Surrogate-model predictions

| Compound | Symmetry | System | Theory | Remark | Result |
|---|---|---|---|---|---|
| theta-Al2O3 | - | defect pair of Si incorporated on the Al sublattice and S incorporated on the O sublattice | ML-predicted HSE06 | shallow levels aren't counted | transition level above valence band (+3/+1) 0.54 eV |
| HfZrO4 | Pc, monoclinic | defect pair of W incorporated on the Hf sublattice and Ti incorporated on the Hf sublattice, compositionally ordered alloy | ML-predicted HSE06 | shallow levels aren't counted | transition level above valence band (+3/+2) 0.3 eV |
| m-ZrO2 | - | defect pair of In incorporated on the Zr sublattice and Cu incorporated on the Zr sublattice | surrogate HSE06 | shallow levels aren't counted | transition level above valence band (-3/-4) 3.26 eV |
| InGaZnO4 | P2/m, monoclinic | defect pair of Be incorporated on the Ga sublattice and Ag incorporated on the Zn sublattice, compositionally ordered alloy | ML-HSE06 | shallow levels aren't counted | transition level above valence band (+1/0) 0.34 eV |
| quartz (SiO2) | P3_221, trigonal | defect pair of Zr incorporated on the Si sublattice and Be incorporated on the Si sublattice | ML-estimated HSE06 | shallow levels aren't counted | transition level above valence band (-1/-2) 3.33 eV |
| monoclinic HfO2 | P2_1/c, monoclinic | defect pair of Ti incorporated on the Hf sublattice and Ta incorporated on the Hf sublattice | ML-estimated HSE06 | shallow levels aren't counted | transition level above valence band (-1/-2) 5.28 eV |
| Si | - | defect pair of a Ni interstitial defect and F at a substitutional site | ML-predicted HSE06 | shallow levels aren't counted | transition level above valence band (+2/+1) 0.14 eV |